Estimates from a network trained on simulations for materials that may not exist (not simulated directly):

| Compound | Symmetry | Method | Largest gap in the phonon spectrum [cm^-1] |
|---|---|---|---|
| LiNaO4W | P4122 | ML-r2SCAN meta-GGA | 145 |
| YbSn2P2 | P4122 | ML-r2SCAN meta-GGA | 50 |
| GaRh2SbTi2 | I-42d | ML-r2SCAN meta-GGA | 3 |
| Ag2B2S3Se | C2 | ML-r2SCAN meta-GGA | 89 |